ML-r²SCAN with HSE06 band edges predicts that a Hf₂Ni contact to ZnO (0001) (remark: this method failed a lab check) has an n-type SBH of -0.33 eV.
ML-r²SCAN with HSE06 band edges gives a LaB₆ contact to Si (100), with B segregated at the interface (remark: this method failed a lab check) an n-type SBH of 0.52 eV.
ML-r²SCAN with HSE06 band edges predicts that a NiSi₂ contact to diamond (100) (remark: this method failed a lab check) has an n-type SBH of 4.56 eV.
ML-r²SCAN with HSE06 band edges predicts that a MgAg contact to InAlAs₂ (110) (remark: this method failed a lab check) has an n-type SBH of 0.51 eV.
ML-r²SCAN with HSE06 band edges gives a Pd₅B₂ contact to GaN (0001) (remark: this method failed a lab check) an n-type SBH of 1.25 eV.
ML-r²SCAN with HSE06 band edges predicts that a TiAl₂ contact to diamond (111) (remark: this method failed a lab check) has an n-type SBH of 4.07 eV.
ML-r²SCAN with HSE06 band edges predicts that a Nb₅Si₃ contact to 3C-SiC (110) (remark: this method failed a lab check) has an n-type SBH of 0.50 eV.
ML-r²SCAN with HSE06 band edges gives ScB2 on AlGaSb2(001) (remark: this method failed a lab check) an n-type SBH of 0.44 eV.
ML-r²SCAN with HSE06 band edges predicts that a Hf₂Au contact to Si (110) (remark: this method failed a lab check) has an n-type SBH of 0.33 eV.
ML-r²SCAN with HSE06 band edges predicts that a Zr₃Ga₂ contact to 6H-SiC (0001̄) (remark: this method failed a lab check) has an n-type SBH of 1.12 eV.
ML-r²SCAN with HSE06 band edges gives a LaPt₅ contact to CdTe (110) (remark: this method failed a lab check) an n-type SBH of 0.12 eV.
ML-r²SCAN with HSE06 band edges predicts that YGe on ZnO(000-1) (remark: this method failed a lab check) has an n-type SBH of 0.02 eV.